These calculated values have been blurred a little, so none is exact

* wurtzite GaN (P63mc), Ca on Ga's site next to Cd on Ga's site: approximate HSE06 transition level above valence band (+1/0) 0.13 eV
* baddeleyite-type HfO<sub>2</sub>, N<sub>O</sub>–Sc<sub>Hf</sub>: approximate HSE06 transition level above valence band (+1/-2) 2.12 eV
* alpha-Al<sub>2</sub>O<sub>3</sub> (R-3c), Y<sub>Al</sub>–v<sub>O</sub>: approximate HSE06 binding energy (positive if they attract) (Y_Al(0) + v_O(-1) → Y_Al–v_O(-1)) 1.54 eV
* diamond cubic Si, v<sub>Si</sub>–v<sub>Si</sub>: approximate HSE06 binding energy (positive if they attract) (v_Si(0) + v_Si(0) → v_Si–v_Si(0)) 2.19 eV
* h-BN (P63/mmc), B on N's site next to O on N's site: approximate HSE06 binding energy (positive if they attract) (B_N(-1) + O_N(+1) → B_N–O_N(0)) 1.73 eV
* 3C-SiC, Al<sub>Si</sub>–v<sub>Si</sub>: approximate HSE06 (remark: Al_Si–v_Si(-1) can rearrange into a lower defect; Al_Si–v_Si can rearrange into a lower defect) transition level above valence band (-1/-2) 1.96 eV
* β-Ga<sub>2</sub>O<sub>3</sub>, C<sub>O</sub>–Ge<sub>Ga</sub>: approximate HSE06 (remark: C_O–Ge_Ga(+5) may not be converged; the host may rearrange around C_O–Ge_Ga(+5)) binding energy (positive if they attract) (C_O(+4) + Ge_Ga(+1) → C_O–Ge_Ga(+5)) -1.62 eV